Estimated by a model fitted to DFT

At the estimated HSE06 level, Mo on In's site next to Si on In's site in bixbyite In2O3 (space group Ia-3) shows a pair binding energy (Mo_In(+3) + Si_In(+1) → Mo_In–Si_In(+4)) of -0.2 eV.
At the estimated HSE06 level, the first-neighbour pair formed by one Y atom in place of a host Ga atom and the F_i defect in hexagonal GaN (remark: shallow levels aren't counted) shows a position of the 0/-1 level above the VBM of 0.63 eV.
According to surrogate HSE06, Be on the C sublattice as a nearest neighbour of a single B atom replacing C in zinc-blende SiC (remark: shallow levels aren't counted) has a thermodynamic -1/-2 level above the valence band of 1.65 eV.
At the surrogate HSE06 level, Ta at a W site beside a Ge_W substitution in 2H-WS2 (space group P63/mmc) (remark: shallow levels aren't counted) shows a -2/-3 level relative to the VBM of 1.19 eV.
At the ML-HSE06 level, Be on C's site next to Te on C's site in diamond (C) shows a neutral-state association energy of 8.22 eV.
According to surrogate HSE06, a vacancy left by a missing O atom directly beside the Cr interstitial in o-HfO2 (space group Pca21) has a binding energy (positive if they attract) (Fermi level at the conduction band's bottom) of 0.77 eV.
At the ML-HSE06 level, the Mg_Si-Mn_Si complex in orthorhombic Si2N2O shows a binding energy (attraction positive) for Mg_Si(-1) + Mn_Si(0) → Mg_Si–Mn_Si(-1) of 1.23 eV.
At the ML-estimated HSE06 level, Ba on Zr's site next to W on Zr's site in monoclinic ZrO2 (remark: shallow levels aren't counted) shows a ε(-1/-2) − E_V of 3.99 eV.
At the estimated HSE06 level, the nearest-neighbour configuration of Zn occupying one Ga site and interstitial Ni in zinc-blende GaSb shows a complex binding energy, Zn_Ga(-1) + Ni_i(0) → Zn_Ga–Ni_i(-1) of 0.12 eV.
At the surrogate HSE06 level, a complex of Si replacing a Ti atom and interstitial Mn in anatase TiO2 (remark: shallow levels aren't counted) shows a position of the +1/0 level above the VBM of 3.35 eV.
According to ML-HSE06, Nb replacing a Ge atom beside B at a Ge site in SiGe, ordered as zinc blende (the real alloy is random) has a binding energy with the Fermi level at the conduction band's bottom of 0.11 eV.
At the surrogate HSE06 level, a complex of Cd on the La site and Re at a La site in hexagonal La2O3 (space group P-3m1) shows a neutral complex dissociation energy of 3.46 eV.
At the surrogate HSE06 level, mobile interstitial Mn in charge state +1 in ZnSe (space group F-43m) (zinc-blende) shows a kinetic barrier to long-range diffusion of 0.67 eV.
At the ML-estimated HSE06 level, a complex of Cl replacing a Te atom and interstitial Cu in zinc-blende ZnTe shows a binding energy of the neutral pair of 1.68 eV.
According to surrogate HSE06, Y on the Al sublattice paired with one Cd atom in place of a host Al atom at nearest-neighbour distance in α-Al2O3 has an energy gain upon Cd_Al(+1) + Y_Al(0) → Cd_Al–Y_Al(+1) of 0.36 eV.
At the estimated HSE06 level, a complex of Be on the Zn site and a Ni atom at an interstitial site in wurtzite ZnO (space group P63mc) shows a binding energy of the neutral pair of 0.41 eV.
At the estimated HSE06 level, a nearest-neighbor pair of a K atom at an interstitial site and a vacancy on the Si site in silicon shows a binding energy when E_F lies at the conduction band's bottom of 1.59 eV.
According to ML-estimated r2SCAN, mobile interstitial Pt, q = +1 in SnO2 (space group P42/mnm) (rutile) has a migration barrier of 0.62 eV.
According to ML-estimated HSE06, the 1NN complex of Mg at a site normally held by Ga with an extra Mn atom between lattice sites in β-Ga2O3 (remark: shallow levels aren't counted) has a ε(0/-1) referenced to the valence band edge of 4.03 eV.
According to ML-estimated HSE06, the complex formed by a Hf substitutional on Al and vanadium at an interstitial site in 2H-AlN has an E_bind for Hf_Al• + vanadiumᵢ••• -> (Hf_Al–vanadiumᵢ)•••• (positive means attraction) of -1.48 eV.
At the ML-predicted HSE06 level, the nearest-neighbour pair of the S monovacancy and the In-on-Mo substitution in bulk 2H-MoS2 shows a binding energy with pair and constituents neutral of 0.65 eV.
At the estimated HSE06 level, the Ti_Si-Y_Si pair in β-Si3N4 (remark: shallow levels aren't counted) shows a -1/-2 level, VBM-referenced of 4.27 eV.
At the ML-estimated HSE06 level, a V_Hf vacancy next to a Li interstitial in Hf0.5Zr0.5O2 in hafnia's polar orthorhombic form, with Hf and Zr in alternate (001) planes (remark: shallow levels aren't counted) shows a -1/-3 charge-state transition energy above the VBM of 1.68 eV.
According to ML-HSE06, a complex of one Ge atom in place of a host Sn atom and a single Sn vacancy at nearest-neighbour separation in litharge-type SnO (remark: shallow levels aren't counted) has a 0/-1 charge-state transition energy above the VBM of 0.08 eV.
According to ML-estimated HSE06, a nearest-neighbor pair of a Li interstitial and O replacing a P atom in zinc-blende InP has an equilibrium binding energy at the conduction band's bottom of 0.58 eV.
At the ML-r2SCAN level, vacancy-mediated Sb_Ni (V_Ni partner) in fcc Ni shows a migration enthalpy of 1.31 eV.
According to surrogate HSE06, a complex of Cd in place of one Si atom and interstitial H in quartz (SiO2) (space group P3221) has a pair binding energy at total charge -3 of -1.14 eV.
According to estimated HSE06, W migration by the interstitial mechanism in InGaZnO4 (space group P2/m) (ordered crystalline, charge +3) has a migration barrier of 1.29 eV.
According to ML-estimated HSE06, Ta interstitial carrying total charge +4 in Cu2O (space group Pn-3m) (cuprite) has a migration barrier of 1.05 eV.
At the ML-HSE06 level, the interstitial La atom, q = +3 in ZnS (zinc-blende) shows a migration barrier of 1.36 eV.
At the ML-HSE06 level, a single S atom replacing N with Ge on the B sublattice as its nearest neighbour in c-BN shows a charge-conserving binding energy for Ge_B(+1) + S_N(+1) → Ge_B–S_N(+2) of -1.54 eV.
According to estimated r2SCAN, interstitial La with charge +3 in garnet Y3Al5O12 has a migration energy of 1.53 eV.